However they are worded, all statements below give machine-learned estimates of the named method's results, not calculations or measurements. Some random noise has been added.

With the surrogate r2SCAN meta-GGA functional, the minimum segregation energy (interface minus semiconductor interior, at the most favourable site) for substitutional gallium on the Si site in the interfacial region of Mo₃Ga/Si(100) (remark: an idealized interface) works out to about -0.9 eV.
In this work, the best-site segregation energy (interface minus semiconductor interior) for carbon on a host lattice site at the YSb/Si(100) interface (remark: an idealized interface) at the surrogate r2SCAN meta-GGA level is -0.4 eV.
If you need the separation energy per unit area (after relaxation, impurity kept on the side that minimizes the energy) for Ni(111) on N-terminated Ta₂N(1̄21̄1) (ε-Fe2N type) with sulfur impurities at 1.3e15 cm⁻² trapped beneath the film (remark: not checked against measurements), surrogate r2SCAN meta-GGA gives about 2.3 J m⁻².
Entry for the F_i defect held at a single B3V defect in diamond cubic silicon: surrogate HSE06 hybrid DFT interstitial trapping energy (energy before capture minus energy after, neutral charge states throughout) = 3.4 eV.
